Estimates, from a fitted model

# ML-estimated θ_D [kelvin]; ML-estimated polycrystalline shear modulus [GPa]; ML-estimated enthalpy of formation from the elements [eV/at.]; ML-estimated thermal conductivity [W/(m K)]
Ba₀.₅₁Sr₀.₄₉Pb₃: 128 16.9 -0.45 11
Rb₃La₅Pb₁₈ [P1]: 123 14.2 -0.46 9
YbCr₂As₂: 252 35.5 -0.64 8
B₄SW [Pbam]: 665 172 -0.39 27
CaAs₂Rh₂: 290 47.0 -0.82 15
AlSn0.2Si0.8Se [R-3m]: 274 22.9 -0.66 6.5
Ta5Sn2Al: 280 80 -0.22 10
Ni(SbSe₂)₂: 179 14.8 -0.30 1.0